{"formula": "amorphous Ge46As54", "xc": "ML-r²SCAN+D3", "remark": "a learned potential made the glass", "estimated energy gap excluding band tails [eV]": 1.32}
{"formula": "a-Si0.56Al0.31Y0.13O1.65N0.087", "xc": "ML-r²SCAN", "remark": "a learned potential made the glass", "estimated band gap including tail states [eV]": 4.14}
{"formula": "a-Se80S20", "xc": "ML-HSE06", "remark": "a learned potential made the glass", "estimated energy gap excluding band tails [eV]": 2.38}
{"formula": "a-Ga33Si32Sb15Se20", "xc": "ML-HSE06", "remark": "a learned potential made the glass", "estimated energy gap excluding band tails [eV]": 1.79}
{"formula": "a-Sb26Se74", "xc": "ML-HSE06", "remark": "a learned potential made the glass", "estimated energy gap excluding band tails [eV]": 1.39}
{"formula": "amorphous 65SiO2·13.7La2O3·11.2Al2O3·10SrO", "xc": "ML-HSE06", "remark": "a learned potential made the glass", "estimated band gap including tail states [eV]": 5.68}
{"formula": "a-Si23As20Se57", "xc": "ML-r²SCAN+D3", "remark": "a learned potential made the glass", "estimated energy gap excluding band tails [eV]": 2.09}
{"formula": "amorphous 35.9Al2O3·35Sc2O3·17.1SiO2·12TiO2", "xc": "ML-r²SCAN", "remark": "a learned potential made the glass", "estimated band gap including tail states [eV]": 3.47}
{"formula": "amorphous 25.8Al2O3·49.1SrO·17.6SiO2·7.5TiO2", "xc": "ML-HSE06", "remark": "a learned potential made the glass", "estimated band gap including tail states [eV]": 4.92}
{"formula": "amorphous Si36La28Al28V8 oxide", "xc": "ML-r²SCAN", "remark": "a learned potential made the glass", "estimated band gap including tail states [eV]": 3.51}
{"formula": "a-Al0.53Si0.4La0.07O0.904N0.531", "xc": "ML-r²SCAN", "remark": "a learned potential made the glass", "estimated band gap including tail states [eV]": 3.17}
{"formula": "a-Si0.93Sc0.07O1.333N0.421", "xc": "ML-r²SCAN", "remark": "a learned potential made the glass", "estimated band gap including tail states [eV]": 3.42}
{"formula": "a-Si0.71Al0.29O1.33N0.35", "xc": "ML-r²SCAN", "remark": "a learned potential made the glass", "estimated band gap including tail states [eV]": 3.93}
{"formula": "a-Ge11Sb27S62", "xc": "ML-r²SCAN+D3", "remark": "a learned potential made the glass", "estimated energy gap excluding band tails [eV]": 2.10}
{"formula": "amorphous 67.5SiO2·32.5Ta2O5", "xc": "ML-HSE06", "remark": "a learned potential made the glass", "estimated band gap including tail states [eV]": 5.08}
{"formula": "amorphous Si81Ta11Ti8 oxynitride with 39% N", "xc": "ML-r²SCAN", "remark": "a learned potential made the glass", "estimated band gap including tail states [eV]": 2.07}
{"formula": "a-Ga21Ge44S35", "xc": "ML-HSE06", "remark": "a learned potential made the glass", "estimated energy gap excluding band tails [eV]": 1.89}
{"formula": "a-TaO1.726N0.516", "xc": "ML-r²SCAN", "remark": "a learned potential made the glass", "estimated band gap including tail states [eV]": 2.64}
{"formula": "a-Si0.83Ti0.11Mg0.06O1.387N0.369", "xc": "ML-r²SCAN", "remark": "a learned potential made the glass", "estimated band gap including tail states [eV]": 2.22}
{"formula": "amorphous Sb44Se41Te15", "xc": "ML-HSE06", "remark": "a learned potential made the glass", "estimated energy gap excluding band tails [eV]": 1.56}
{"formula": "a-Ge20Si6Se74", "xc": "ML-HSE06", "remark": "a learned potential made the glass", "estimated energy gap excluding band tails [eV]": 2.44}
{"formula": "amorphous 67.3Y2O3·23HfO2·9.7Ta2O5", "xc": "ML-r²SCAN", "remark": "a learned potential made the glass", "estimated band gap including tail states [eV]": 3.99}
{"formula": "amorphous 48.6GeO2·35.8SrO·15.6Al2O3", "xc": "ML-r²SCAN", "remark": "a learned potential made the glass", "estimated band gap including tail states [eV]": 3.79}
{"formula": "amorphous Al64Ge36 oxide", "xc": "ML-r²SCAN", "remark": "a learned potential made the glass", "estimated band gap including tail states [eV]": 3.76}
{"formula": "amorphous 51.2SiO2·25Al2O3·23.8MgO", "xc": "ML-r²SCAN", "remark": "a learned potential made the glass", "estimated band gap including tail states [eV]": 4.30}
{"formula": "amorphous 54SiO2·23.4Al2O3·22.6Y2O3", "xc": "ML-r²SCAN", "remark": "a learned potential made the glass", "estimated band gap including tail states [eV]": 4.57}
{"formula": "a-Ge4Si7Sb13Se76", "xc": "ML-HSE06", "remark": "a learned potential made the glass", "estimated energy gap excluding band tails [eV]": 1.97}
{"formula": "a-Ga38Ge8As34Se20", "xc": "ML-r²SCAN+D3", "remark": "a learned potential made the glass", "estimated energy gap excluding band tails [eV]": 1.63}
{"formula": "amorphous La43Sb34Ta23 oxynitride with 10% N", "xc": "ML-r²SCAN", "remark": "a learned potential made the glass", "estimated band gap including tail states [eV]": 3.10}
{"formula": "a-Si0.96Mg0.04O1.33N0.42", "xc": "ML-r²SCAN", "remark": "a learned potential made the glass", "estimated band gap including tail states [eV]": 3.84}
{"formula": "amorphous Si68Sc32 oxynitride with 29% N", "xc": "ML-HSE06", "remark": "a learned potential made the glass", "estimated band gap including tail states [eV]": 4.32}
{"formula": "a-Ge4Si71Sb17Se8", "xc": "ML-HSE06", "remark": "a learned potential made the glass", "estimated energy gap excluding band tails [eV]": 1.72}